Formula	Space group	Theory	Static dielectric constant κ
orthorhombic Cu₂PNO₇	Fdd2	ML-PBEsol+U	8
La3ScPd4S10	R32	ML-r2SCAN and r2SCAN+rVV10	21
hexagonal ordered Sn₀.₅Si₀.₅Se₂	P6₄22	ML-r2SCAN and r2SCAN+rVV10	9
monoclinic Bi₆ScYO₁₂	P2₁	ML-r²SCAN	32
orthorhombic Ac₂Te₂S	Cmc2₁	ML-r2SCAN and r2SCAN+rVV10	15
triclinic RaSb₂Cl₁₂	P1	ML-r2SCAN and r2SCAN+rVV10	5.6
tetragonal WMnAl₂O₈	I4̄	ML-r²SCAN	23
(SrO)2Ba4·3H2O	C2/c	ML-r2SCAN+U+rVV10 and HSE06	18
InWO6	R-3	ML-r2SCAN+U, with HSE06's ε∞	31
triclinic Zn₉GaSi₁₂Hg₃As₂₅	P1̄	ML-r2SCAN and r2SCAN+rVV10	14
CdCoSnO4	Cmcm	ML-r²SCAN	12
orthorhombic Co₂NiRb₂S₄	Fmmm	ML-r2SCAN and r2SCAN+rVV10	9
tetragonal Al₂FeCl₈	P4/nmm	ML-r2SCAN+U+rVV10 and HSE06	4.3
trigonal ZrLaPO₆	P312	ML-PBE0	21
SrCuSeF	P4/nmm	ML-r²SCAN	12
orthorhombic MoMg₂O₄	Pbca	ML-r2SCAN+U and HSE06	12
orthorhombic Si₃As₂S₃	Cmc2₁	ML-r2SCAN+rVV10 and PBEsol+U	9
Sr2TeO4	P4122	ML-r2SCAN+U and HSE06	12
Ba2BeSn4PbO12	P-6	ML-r2SCANh	20
orthorhombic WTaNaN₄	Pna2₁	ML-r²SCAN	16
HgMgS2	I-42d	ML-r²SCAN	12
triclinic V₂Lu₄O₁₁	P1̄	ML-r²SCAN	16
monoclinic Mo₃Zn₄Mg₃Sr₆As₄O₃₂	C2/m	ML-HSE06	16
Tl3VO(CO3)(O2)2	Cm	ML-r²SCAN	16
monoclinic Al₂AgO₄	P2/m	ML-r²SCAN	12
monoclinic Zn₂HgTe₃	Cc	ML-HSEsol	12
CaMnTe2	R-3m	ML-r2SCANh	18
orthorhombic V₃YO₉	C222₁	ML-r²SCAN	9
trigonal CeNa₂P₂	P3̄m1	ML-r²SCAN	21
Ra3SrTa2O9	P63/m	ML-r²SCAN	21
orthorhombic Ti₃SrRa₂O₉	Cmm2	ML-PBE0	80
Ruddlesden-Popper Zr₂Ba₃S₇	I4/mmm	ML-r2SCAN and r2SCAN+rVV10	50